{"formula": "tetragonal SbSiZn5", "sg": "P4/mmm", "xc": "ML-HSE", "predicted band gap Eg [eV]": 0.00}
{"formula": "orthorhombic GdH25I2Ni9O24", "sg": "Cmcm", "xc": "ML-HSE", "predicted band gap Eg [eV]": 3.92}
{"formula": "monoclinic N8Si5Sn2", "sg": "P21", "xc": "ML-HSE", "predicted band gap Eg [eV]": 2.83}
{"formula": "monoclinic CdO3Se", "sg": "P21/c", "xc": "ML-HSE", "predicted band gap Eg [eV]": 4.96}
{"formula": "monoclinic manganese iron phosphide (MnFe15P64)", "sg": "C2", "xc": "ML-DD-r2SCANH with spin-orbit coupling", "predicted band gap Eg [eV]": 0.84}
{"formula": "monoclinic silver boride (AgB9)", "sg": "P21/c", "xc": "ML-HSE", "predicted band gap Eg [eV]": 1.47}
{"formula": "triclinic ordered La2Se0.75S2.25", "sg": "P-1", "xc": "ML-DD-r2SCANH with spin-orbit coupling", "predicted band gap Eg [eV]": 2.87}
{"formula": "tetragonal rubidium thallium gallium selenide (RbTlGa2Se4)", "sg": "P4/nbm", "xc": "ML-HSE", "predicted band gap Eg [eV]": 2.23}
{"formula": "monoclinic tin nitride (SnN9)", "sg": "P21/c", "xc": "ML-DD-r2SCANH with spin-orbit coupling", "predicted band gap Eg [eV]": 4.33}
{"formula": "hexagonal manganese vanadium selenide (Mn3VSe4)", "sg": "P63/mmc", "xc": "ML-HSE", "predicted band gap Eg [eV]": 2.11}
{"formula": "trigonal potassium aluminum gallium hydride (KAlGaH6)", "sg": "P312", "xc": "ML-HSE", "predicted band gap Eg [eV]": 3.44}
{"formula": "tetragonal FrK3Mg2O8Si2", "sg": "P-4", "xc": "ML-HSE", "predicted band gap Eg [eV]": 5.58}
{"formula": "RbBaNpS4", "sg": "I4mm", "xc": "ML-HSE", "predicted band gap Eg [eV]": 1.36}
{"formula": "orthorhombic Ba2BiCeNa3Sb2", "sg": "Amm2", "xc": "ML-HSE", "predicted band gap Eg [eV]": 0.79}
{"formula": "orthorhombic Au2Ba7BiKO13", "sg": "Pbcm", "xc": "ML-HSE", "predicted band gap Eg [eV]": 2.84}
{"formula": "monoclinic lanthanum nickel selenide (La4NiSe3)", "sg": "P2/c", "xc": "ML-HSE", "predicted band gap Eg [eV]": 0.00}